Estimates, from a fitted model

# ML-estimated highest phonon frequency [THz]; ML-estimated bulk modulus [GPa]; ML-estimated thermal conductivity [W/(m K)]; ML-estimated formation enthalpy [eV/atom]
Co2BaSe3 7.91, 39.8, 1.37, -0.94
Cs4Rb4W4Br10O9 24.4, 13.7, 0.79, -1.92
MnC2 45.7, 125, 24.1, 0.30
Ni4CeSb12 6.97, 87, 7.2, -0.32
HoBaSi4N7 31.7, 182, 5.4, -1.49
LiYS2 9.76, 50.0, 3.29, -2.12
Cu6Sr 7.23, 85, 80, -0.04
CoNb3Se6 9.03, 82, 2.35, -0.91
PdCoS2 (space group #166) 13.7, 123, 54, -0.49
TaCu2HO5 66.3, 87, 2.65, -1.72
HIrClO 68.7, 41.6, 4.75, -0.67
PdGd2C2 24.8, 106, 9.6, -0.57
Li2.3Mn3Ni0.7O8 19.6, 125, 3.41, -1.99
AgSnIr 6.27, 140, 14.0, -0.09
AgAsC2 46.3, 36.0, 5.4, 0.64
Ge7Sb10Cl8O18 23.1, 25.9, 1.29, -1.41